Surrogate-model predictions

compound, symmetry, case, theory, result
wurtzite gallium nitride, -, V_Ga–O_i pair, ML-predicted hybrid DFT (HSE06), binding energy Eb for (V_Ga-O_i)^{1+} formed from V_Ga^{1+} + O_i^{0} (energy released on pairing) 2.72 eV
4H-silicon carbide, -, La_Si–Li_i pair, ML-hybrid DFT (HSE06), binding energy Eb for (La_Si-Li_i)^{0} formed from La_Si^{1-} + Li_i^{1+} (energy released on pairing) 1.12 eV
orthorhombic HfO2 (hafnia), "Pca2_1, #29", Ti_Hf–W_Hf pair, ML-hybrid DFT (HSE06), binding energy Eb for (Ti_Hf-W_Hf)^{6-} formed from Ti_Hf^{2-} + W_Hf^{4-} (energy released on pairing) -0.86 eV
diamond-cubic Ge, Fd-3m, Co on Ge's site next to interstitial Ni, ML-estimated hybrid DFT (HSE06), binding energy Eb for neutral defects (energy released on pairing) 0.32 eV